Approximate values from a learned model for materials that may not exist (not calculations).

Ba<sub>3</sub>MgSn<sub>2</sub>GeO<sub>10</sub> (P6<sub>3</sub>) was studied in ML-DFT-r2SCAN, where its total (electronic + ionic) dielectric constant equals 12.

Within ML-r2SCAN+rVV10 with HSE06 band edges, P4/nmm BiOCl(001) on F-43m InP(110) is found to have a valence band discontinuity ΔE<sub>v</sub> (positive if higher in BiOCl) of -2.8 eV.

A zinc atom occupying an indium lattice site (Zn<sub>In</sub>) in In<sub>3</sub>AlO<sub>6</sub> (R-3) (in the growth that favours it most) was studied in ML-r2SCAN with HSE06 band edges (remark: further charges may be stable), where its formation energy with the Fermi level at midgap equals 1.5 eV.

Within ML-DFT-r2SCAN, a neutral vanadium vacancy (Vac<sub>V</sub>) in KHf<sub>2</sub>(VO<sub>4</sub>)<sub>3</sub> (R-3c) (V-rich) is found to have a formation enthalpy of 12.9 eV.